Compound, Symmetry, System, Functional, Remark, Result
LiTeOF5, C2/m, (010) surface, ML-r²SCAN, -, ionisation energy 9.46 eV
Sb2Se, P-3m1, -, ML-HSE, -, predicted E_g 0.00 eV
Sr4SbAsO, I4mm, W_Sb defect, ML-DD-RSH-CAM, further charges may be stable, donor level (+1/0) above E_v 0.87 eV
ZrSiTe contact to ML BiOI, -, -, ML-r2SCAN+rVV10 with HSE06 band edges, this method failed a lab check, n-type SBH 0.10 eV
P63mc GaN(11-20) on R-3 La4Ti3O12(10-14), -, -, ML-r2SCAN+rVV10 with HSE06 band edges, -, valence-band edge of GaN above that of La4Ti3O12 1.31 eV
ordered Mg1.5Zn1.5P2, Pmm2, -, ML-GGA-PBEsol, -, shear modulus G 34.3 GPa
TiMnSn, P63/mmc, -, ML-r²SCAN, -, bulk modulus K 92 GPa
HgSiSb2, I-42d, -, ML-r²SCAN, -, predicted E_g 0.00 eV
MgFe2O4, Fd-3m, "Mg and Fe on each other's sites, charge: 0", ML-r2SCAN+U, -, site-exchange energy for two neighboring atoms 0.35 eV
Ag2CuSiSe4, I-4, (100)-oriented surface, an ML model of the study of adsorption in HSE06+D4 (starting from r2SCAN's structures), -, HSE06+D4 adsorption energy of hydrogen -0.32 eV
ZnAl14Si, Amm2, -, ML-r²SCAN, -, E_form 0.08 eV atom⁻¹
CdMnCr4S8, F-43m, "Cr_i defect, at the chemical potential limit most favorable to the defect", ML-r2SCAN with HSE06 band edges, further charges may be stable, defect formation enthalpy with the Fermi energy at midgap 1.83 eV